A fitted model's guesses for possibly hypothetical materials (not simulated directly):

compound, symmetry, method, atomization energy per atom [eV per atom]
V4SnRh5, P4/mmm, ML-r2SCAN, 5.36
cubic Ag2CuLa, "P-43n, #218", ML-r2SCAN, 3.52
monoclinic Mn4O5W, "P21/c, #14", ML-r2SCAN, 5.26
cubic Ca8NaSb18Se27, "Fm-3m, #225", ML-r2SCAN, 3.26